Machine-learning estimates, not calculations

* silver iodide (110)/InGaSb₂(112) [zincblende (110)] interface: surrogate r²SCAN+rVV10 work of separation 0.67 J/m²
* discandium carbide (101̄0)/lanthanum tantalate (001) interface: surrogate r²SCAN+rVV10 (remark: this method failed a lab check: work of separation) work of separation 2.44 J/m²
* CuAl(101̄)/silver copper sulfide (001) interface: surrogate r²SCAN+rVV10 (remark: this method failed a lab check: work of separation) work of separation 2.04 J/m²
* ruthenium aluminide (100)/calcium telluride (100) interface: surrogate r²SCAN+rVV10 (remark: this method failed a lab check: work of separation) work of separation 2 J/m²
* cesium oxide (0001)/MgPSe₃(0001) interface: surrogate r²SCAN+rVV10 work of separation 0.34 J/m²
* Ti₈C₅(011̄2)/silver(111) interface: surrogate r²SCAN+rVV10 work of separation 2.1 J/m²
* zirconium nitride (100)/molybdenum disilicide (101) interface: surrogate r²SCAN+rVV10 work of separation 2.38 J/m²
* TmIn₃(100)/niobium monoboride (010) interface: surrogate r²SCAN+rVV10 work of separation 4.03 J/m²
* R-3m PtTe(0001) on P4/mbm YB4(100): surrogate r²SCAN+rVV10 work of separation 1.65 J/m²
* β-W(100)/c-BN(100) interface: surrogate r²SCAN+rVV10 (remark: this method failed a lab check: work of separation) work of separation 4.39 J/m²
* F-43m CdTe(100) on F-43m ErAuSn(110): surrogate r²SCAN+rVV10 work of separation 1.16 J/m²
* P-3m1 Sb2Te(0001) on P63/mmc Mg(0001): surrogate r²SCAN+rVV10 work of separation 0.64 J/m²
* niobium digermanide (0001)/titanium aluminide (101) interface: surrogate r²SCAN+rVV10 work of separation 3.92 J/m²
* titanium ditelluride (0001)/germanium selenide (100) interface: surrogate r²SCAN+rVV10 (remark: this method failed a lab check: work of separation) work of separation 0.34 J/m²
* lead selenide (111)/indium phosphide (111)B interface: surrogate r²SCAN+rVV10 work of separation 0.95 J/m²
* NdCd(110)/Hf₃Si₂(100) interface: surrogate r²SCAN+rVV10 work of separation 2.58 J/m²
* trinickel silicide (110)/Nb₃Al₂C(100) interface: surrogate r²SCAN+rVV10 work of separation 4.77 J/m²
* Pnma Co2Si(100) on Pm-3m FeNi3(100): surrogate r²SCAN+rVV10 work of separation 5.13 J/m²
* P63/mmc ScTe(10-10) on Im-3m W(110): surrogate r²SCAN+rVV10 work of separation 1.53 J/m²
* Cmcm BaPd(111) on Cmcm ZrSi2(010): surrogate r²SCAN+rVV10 work of separation 2.47 J/m²
* titanium aluminum carbide 312 (0001)/hafnium(0001) interface: surrogate r²SCAN+rVV10 work of separation 4.21 J/m²
* thorium monoselenide (100)/niobium phosphide (001) interface: surrogate r²SCAN+rVV10 work of separation 2.41 J/m²
* P-3m1 Co2AlSi2(0001) on R-3m NaInS2(10-11): surrogate r²SCAN+rVV10 (remark: this method failed a lab check: work of separation) work of separation 0.63 J/m²
* Hf₂Ge(211)/Pt₂Te₃(0001) interface: surrogate r²SCAN+rVV10 work of separation 1.41 J/m²